Estimates for ideal, clean interfaces

When a La(111) coating on MoO$_2$(100) (tugarinovite structure) is calculated with estimated r2SCAN+rVV10 (remark: this method has passed no lab check, and failed one on pairs that react), the work of separation W$_{sep}$ is 2.57 J/m².

We ran estimated r2SCAN+rVV10 on ZrTe(10$\bar{1}$0) [P$\bar{6}$m2]/MgO$_2$H$_2$(0001) [P$\bar{3}$m1] (remark: this method failed a lab check: work of separation) and found that its work of separation W$_{sep}$ is 0.29 J/m².

When IrO$_2$(100) [P4$_2$/mnm]/MnIr(112) [P4/mmm] is calculated with estimated r2SCAN+rVV10, the work of separation W$_{sep}$ is 3.49 J/m².

We ran estimated r2SCAN+rVV10 on BaCu$_2$O$_2$(101) [I4$_1$/amd]/BN(0001) [P6$_3$/mmc] and found that its work of separation W$_{sep}$ is 0.33 J/m².

We ran estimated r2SCAN+rVV10 on Na(110) [Im$\bar{3}$m]/Ca$_4$Sb$_2$O(001) [I4/mmm] (remark: this method failed a lab check: work of separation) and found that its work of separation W$_{sep}$ is 0.43 J/m².

When LiPd(0001) [P$\bar{6}$m2]/ScNiBi(110) [F$\bar{4}$3m] is calculated with estimated r2SCAN+rVV10 (remark: this method failed a lab check: work of separation), the work of separation W$_{sep}$ is 2.32 J/m².

We ran estimated r2SCAN+rVV10 on a Fe(110) coating on ZrN(001) (rock salt structure) (remark: this method has passed no lab check, and failed one on pairs that react) and found that its work of separation W$_{sep}$ is 2.89 J/m².

When LaZn$_5$(0001) [P6/mmm]/LiO(0001) [P6$_3$/mmc] is calculated with estimated r2SCAN+rVV10 (remark: this method failed a lab check: work of separation), the work of separation W$_{sep}$ is 1.6 J/m².

We ran estimated r2SCAN+rVV10 on Ti$_5$Si$_3$(10$\bar{1}$1) [P6$_3$/mcm]/NiS(11$\bar{2}$0) [R3m] and found that its work of separation W$_{sep}$ is 3.69 J/m².

When ZrTe$_5$(010) [Cmcm]/TlBiTe$_2$(0001) [R$\bar{3}$m] is calculated with estimated r2SCAN+rVV10 (remark: this method failed a lab check: work of separation), the work of separation W$_{sep}$ is 0.27 J/m².

We ran estimated r2SCAN+rVV10 on ZrGe$_2$(010) [Cmcm]/CsPbCl$_3$(100) [Pm$\bar{3}$m] (remark: this method failed a lab check: work of separation) and found that its work of separation W$_{sep}$ is 0.93 J/m².

When Nb$_2$AlC(0001) [P6$_3$/mmc]/CaAl$_4$O$_7$(100) [C2/c] is calculated with estimated r2SCAN+rVV10 (remark: this method failed a lab check: work of separation), the work of separation W$_{sep}$ is 2.26 J/m².